Si$_{24}$H$_{10}$Br$_2$F$_8$N$_4$ in P$\bar{1}$ was studied in ML-r²SCAN+rVV10 shifted to the HSE06 gap, where its n at 589 nm equals 2.60.

MgV$_2$S$_4$ in P2$_1$ was studied in ML-r²SCAN+U shifted to the HSE06 gap, where its n at 589 nm equals 3.11.

C$_7$H$_7$PdNS$_6$ in C2/c was studied in ML-r²SCAN+rVV10 shifted to the HSE06 gap, where its n at 589 nm equals 2.41.

PdRa2O4 in I-42d was studied in ML-r²SCAN shifted to the HSE06 gap, where its n at 589 nm equals 2.57.

Within ML-r²SCAN+rVV10 shifted to the HSE06 gap, Cs$_3$YBr$_6$ in P2$_1$/c is found to have a n at 589 nm of 1.74.

BaPbV$_2$O$_7$ in Cmmm was studied in ML-r²SCAN+rVV10 shifted to the HSE06 gap, where its n at 589 nm equals 2.13.

CsPuO(AsO$_4$) in P$\bar{1}$ was studied in ML-r²SCAN shifted to the HSE06 gap, where its n at 589 nm equals 1.83.

Y$_2$AsI$_2$Cl in C2/m was studied in ML-r²SCAN+rVV10 shifted to the HSE06 gap, where its n at 589 nm equals 2.71.

Ca$_2$MnBr$_6$ in P$\bar{3}$1m was studied in ML-r²SCAN+rVV10 shifted to the HSE06 gap, where its n at 589 nm equals 1.86.

Within ML-r²SCAN shifted to the HSE06 gap, BiSbO4 in Pnna is found to have a n at 589 nm of 2.18.

K3O2(NO3)2 in C2/m was studied in ML-r²SCAN shifted to the HSE06 gap, where its n at 589 nm equals 1.58.

Within ML-r²SCAN+U+rVV10 shifted to the HSE06 gap, CeInBr$_6$ in P$\bar{3}$1m is found to have a n at 589 nm of 1.86.

Within ML-r²SCAN shifted to the HSE06 gap, CsRb$_4$K$_3$F$_8$ in R$\bar{3}$m is found to have a n at 589 nm of 1.44.

Within ML-r²SCAN+U shifted to the HSE06 gap, LiVGeF6 in P-31c is found to have a n at 589 nm of 1.64.

Within ML-r²SCAN+rVV10 shifted to the HSE06 gap, Tb7RhBr12 in R-3 is found to have a n at 589 nm of 2.00.

Within an ML model of an independent-particle absorption spectrum (r²SCAN, shifted to HSE06's gap), ScAlN$_2$ in Pna2$_1$ is found to have a n at 589 nm of 2.31.